Estimates from a network trained on simulations for real and hypothetical materials

[ML-r²SCAN] Ti6Os2O (space group P-3m1): compressional wave velocity = 5.84 km s⁻¹